ML estimates for materials that may not exist (not calculations)

ML-r2SCAN predicts that AgF<sub>2</sub>O<sub>2</sub>P [C2/c] has a splitting of the top two valence bands of 0.046 eV. ML-r2SCAN+rVV10 predicts that ClH<sub>2</sub>O<sub>2</sub>Y [P-1] has a splitting of the top two valence bands of 0.180 eV. ML-r2SCAN+rVV10 gives C<sub>16</sub>H<sub>14</sub>INO<sub>4</sub> [P2<sub>1</sub>] a splitting of the top two valence bands of 0.002 eV. ML-r2SCAN predicts that O<sub>9</sub>Si<sub>2</sub>Sr<sub>3</sub>Ti [P-3m1] has a splitting of the top two valence bands of 0.003 eV. ML-r2SCAN predicts that ScHfTaO<sub>6</sub> (scandium hafnium tantalum oxide) [P4<sub>2</sub>nm] has a splitting of the top two valence bands of 0.235 eV. ML-r2SCAN gives Na<sub>3</sub>ScAl<sub>2</sub>O<sub>6</sub> (sodium scandium aluminum oxide) [C2/m] a splitting of the top two valence bands of 0.016 eV. ML-r2SCAN predicts that rhombohedral Ag2Cl6LiRh [#146] has a splitting of the top two valence bands of 0.002 eV. ML-r2SCAN+rVV10 predicts that H<sub>26</sub>C<sub>22</sub>BrN<sub>3</sub>O<sub>10</sub> [P2] has a splitting of the top two valence bands of 0.009 eV. ML-r2SCAN predicts that GaO<sub>8</sub>Se<sub>2</sub>Tl [C2/m] has a splitting of the top two valence bands of 0.202 eV. ML-r2SCAN predicts that K<sub>2</sub>SnF<sub>4</sub> (potassium tin fluoride) [Cc] has a splitting of the top two valence bands of 0.346 eV. ML-r2SCAN+rVV10 predicts that ordered W<sub>0.5</sub>Mo<sub>0.5</sub>SeS [P-6m2] has a splitting of the top two valence bands of 0.093 eV. ML-r2SCAN gives AuInLi<sub>4</sub>O<sub>8</sub>Rh<sub>2</sub> [P-1] a splitting of the top two valence bands of 0.151 eV.